Estimates from a network trained on simulations (not calculations)

| compound | space group | method | estimated band gap [eV] |
|---|---|---|---|
| Al2 Cl2 O5 Ra3 | I213 | ML-r2SCAN | 4.5 |
| HfCu6SnBiRh4 | Pm | ML-r2SCAN | 0.0 |